Estimates from a network trained on simulations for real and hypothetical materials:

In0.3125Ga0.6875As/Zn0.1875Mg0.8125S on Ge(110) by ML-HSE06+SOC (remark: this method failed a lab check) -> conduction band step from In0.3125Ga0.6875As to Zn0.1875Mg0.8125S 0.69 eV